Machine-learning estimates for possibly hypothetical materials (not simulated directly).

[ML-r2SCAN+rVV10] B2 P4 Ra3 in #15: hole effective mass mp* = 1.08 m_0
[ML-r2SCAN+rVV10] Sr8AuAs5 in I-4: hole effective mass mp* = 1.48 m_0
[ML-r2SCAN+rVV10] Br5 Fr2 Nb1 O1 in #107: hole effective mass mp* = 1.84 m_0
[ML-DFT-r2SCAN] Ge2 O7 Sc1 Y1 in #5: hole effective mass mp* = 3.17 m_0
[ML-r2SCAN+rVV10] La2I5Cl in Pm: hole effective mass mp* = 1.35 m_0
[ML-r2SCAN+U] Ca6 O8 Te1 in #139: hole effective mass mp* = 1.32 m_0
[ML-r2SCAN+rVV10] Cl2 Hf1 Se2 in #12: hole effective mass mp* = 1.31 m_0
[ML-r2SCAN+rVV10] C6H4FNO3 in #14: hole effective mass mp* = 7.8 m_0
[ML-r2SCAN+rVV10] thallium tetrachloroaurate in #15: hole effective mass mp* = 2.07 m_0
[ML-r2SCAN+rVV10] As4 K7 Ta1 in #31: hole effective mass mp* = 5.1 m_0
[ML-DFT-r2SCAN] Ag1 Ca1 Sc1 Te3 in #11: hole effective mass mp* = 0.45 m_0
[ML-DFT-r2SCAN] Cs3 Ir1 S6 Y2 in #12: hole effective mass mp* = 2.03 m_0
[ML-DFT-r2SCAN] Be2 N4 Si1 Zn2 in #2: hole effective mass mp* = 1.18 m_0
[ML-r2SCAN+rVV10] Be1 Br6 C6 I2 O4 in #15: hole effective mass mp* = 4.7 m_0
[ML-r2SCAN+rVV10] O4 Sc2 Sn1 in #29: hole effective mass mp* = 1.41 m_0
[ML-DFT-r2SCAN] Zn3WO6 in R-3: hole effective mass mp* = 2.48 m_0
[ML-DFT-r2SCAN] K1 O4 Pu1 in #15: hole effective mass mp* = 4.8 m_0
[ML-r2SCAN+rVV10] As8 Ba32 I16 P7 Sb1 in #10: hole effective mass mp* = 3.12 m_0
[ML-r2SCAN+rVV10] Ba5Sn2As6 in Pbam: hole effective mass mp* = 0.58 m_0
[ML-DFT-r2SCAN] LaAsSe3 in Pna21: hole effective mass mp* = 0.57 m_0
[ML-DFT-r2SCAN] Cu1 F12 In1 Rb1 Sr2 Zr1 in #163: hole effective mass mp* = 15.9 m_0
[ML-r2SCAN+rVV10, averaged at 300 K] Mg1 O3 Pb1 in #148: mean hole effective mass mh* = 3.3 m_0
[ML-DFT-r2SCAN] Zn2GeP2Se in I-4m2: hole effective mass mp* = 0.40 m_0
[ML-r2SCAN+rVV10] Cl6 K3 Na1 Rb2 in #12: hole effective mass mp* = 5.4 m_0
[ML-DFT-r2SCAN] Bi2 In2 K2 O7 in #13: hole effective mass mp* = 2.70 m_0
[ML-r2SCAN+rVV10] Cs2 F3 H1 in #174: hole effective mass mp* = 8.9 m_0
[ML-r2SCAN+U] Ba2BiCoO5 in Cmc21: hole effective mass mp* = 6.2 m_0
[ML-DFT-r2SCAN] Ca3 Cu2 O5 in #71: hole effective mass mp* = 0.93 m_0
[ML-r2SCAN+U] CoScZrO5 in P4mm: hole effective mass mp* = 2.58 m_0
[ML-r2SCAN+rVV10] Br5 Sb1 Sr4 in #12: hole effective mass mp* = 0.69 m_0
[ML-r2SCAN+rVV10] C4H8BrNO2 in #19: hole effective mass mp* = 8.3 m_0
[ML-DFT-r2SCAN] H2 Se1 Th1 in #59: hole effective mass mp* = 0.52 m_0